However they are worded, all statements below give machine-learned estimates of the named method's results, not calculations or measurements. Some random noise has been added.

[estimated HSE] The neutral-pair binding energy (positive when the pair is more stable than its separate neutral parts) for Ni at a site normally held by W directly beside an adsorbed vanadium atom in 1L-WSe2 is about 4.3 eV.
What does estimated HSE give for the binding energy of the complex (positive = bound) for neutral pair from neutral constituents of Co replacing Zr paired with Sr replacing Zr (CoZr–SrZr) in zircon-type ZrSiO₄? 0.4 eV.
With exchange and correlation described by estimated HSE, the binding energy (neutral pair from neutral constituents, positive if bound) for the Ba$_{\mathrm{Si}}$-H$_{\mathrm{i}}$ complex in 4H-carborundum (P6$_3$mc, No. 186) is 2.6 eV.
[estimated HSE] The pair binding strength (energy by which the neutral pair lies below its separate neutral constituents) for the first-neighbour pair formed by an adsorbed Ta atom and an extra Cr atom on the monolayer in 1L-WSe2 is about 2.0 eV.
System: Co_i-Hf_i in cubic cadmium telluride; functional: estimated HSE; binding energy of the complex (neutral pair from neutral constituents, > 0 is attractive): 2.4 eV.
Our estimated HSE estimate of the Eb for neutral pair from neutral constituents (energy cost of separating the pair) for a substitutional Ru impurity at the Al site adjacent to a substitutional Ti impurity at the Al site (Ru(Al)–Ti(Al)) in θ-Al₂O₃ is 0.3 eV.
Evaluating the complex binding energy (positive if bound) for neutral pair from neutral constituents for a Fe interstitial defect paired with a Zr interstitial defect in hexagonal BN with estimated HSE gives 2.07 eV.
[estimated HSE] The binding energy (positive if they attract) (between neutral defects) for Cl on O's site next to interstitial Nb in cubic Y2O3 (Ia-3) is 0.0 eV.
At the estimated HSE level, the association energy (energy released on pairing) for neutral defects for Mn on Ca's site next to Ni on Ca's site in CaF2 (Fm-3m) is 1.09 eV.
The association energy (energy released on pairing, with all species neutral) that estimated HSE assigns to a single F adatom next to one F atom in place of a host Se atom in 1L-WSe2 is 2.37 eV.
System: a Ta–H defect pair (Ta_Be–H_i) in wurtzite beryllium monoxide (P63mc); functional: estimated HSE; pairing energy for neutral pair from neutral constituents (positive = bound): 1.38 eV.
